Neural-network predictions for real and hypothetical materials (not first-principles results)

We ran ML-DFT (PBEsol) on the (101) surface of Al₂La₄N (I4/mmm, #139) and found that its surface energy is 0.9 J/m2.

We ran ML-r2SCAN meta-GGA on the (11-24) surface of YZrAs4 (P6/mmm) and found that its surface energy is 0.7 J/m2.